Wherever a method is named below, the value is a machine-learned estimate of what it would give, not a calculation or measurement. Some random noise has been added.

The short answer is that the ML-predicted r2SCAN+rVV10 work of separation (relaxed, with the impurity staying on whichever surface gives the lower energy) for the interface between Bi(0001) and TiSi(210) (FeB structure) containing 4.8e14 atoms/cm² of O (remark: this method has passed no lab check, and failed one on pairs that react) is 0.7 J/m2.
[ML-predicted r2SCAN] The relaxed interfacial work of separation for the Ag(001)/rutile-type MgF2(100) stack with 4.8e14 atoms/cm² of Mn between the layers (remark: not checked against measurements) is 0.26 J/m².
Q: What is the ML-predicted r2SCAN interfacial work of separation for an overlayer of In(101) on β-YF3-type YF3(010) with B at an areal density of 13.6 nm^-2 at the buried interface (remark: not checked against measurements)? A: 0.2 J/m².
ML-predicted r2SCAN relaxed film-substrate work of separation for Sn(100) bonded to B-ended aluminium diboride-type ScB2(0001) with 2.7e14 Zr atoms per square centimetre in between (remark: not checked against measurements): 1.9 J/m2.
